- Y2Zn3Ge (space group Pmc21): ML-r2SCAN heat of formation -0.60 eV atom⁻¹
- BaSeO4 (space group Pnma), (011) surface: ML-r2SCAN ionisation energy 6.47 eV
- K2ThTeO6 (space group Fm-3m), (110) slab, from the bulk band edges: ML-HSE06 ionisation energy 7.42 eV
- Sb2S (space group C2/m): ML-r2SCAN compression modulus 26.8 GPa
- Cmcm Gd3NbO7(100) deposited on Pnma Sb2Se3(100): ML-r2SCAN+rVV10 (remark: this method failed a lab check) work of interfacial separation 0.83 J m-2
- Y9Ni2Bi19O46 (space group P213): ML-r2SCAN+U predicted bandgap 0.87 eV
- I41/amd Sn(110) deposited on R-3m Ti5Al2C3(0001): ML-r2SCAN+rVV10 (remark: this method failed a lab check) work of interfacial separation 3.27 J m-2
- Al3W/HfO2 gate stack: ML-r2SCAN (remark: a learned potential made the glass) work of adhesion Wad for rigid separation 1.91 J m-2
- amorphous Al36Mo33Si31 oxide: ML-r2SCAN+rVV10 (remark: a learned potential made the glass) gravimetric density 3.43 g/cm3
- Ru2P/Ge(111) interface: ML-r2SCAN with HSE06 band edges (remark: this method failed a lab check) barrier height ΦBn 0.57 eV
- amorphous Zn0.8Nb0.2O1.8N0.2 on GaN: ML-r2SCAN with hybrid band edges (remark: a learned potential made the glass; this method failed a lab check) electron injection barrier 0.99 eV
- ZrAl2Si (space group I-4m2): ML-r2SCAN Drude plasma energy ħΩ_p 2.93 eV